Properties predicted by machine learning for known or invented materials (not simulated directly)

Task: estimate the ML-r2SCAN result for the (100) surface of Y2Ti3Si4 (yttrium titanium silicide) (space group P2_1/c).
Answer: surface energy σ 1.51 J/m2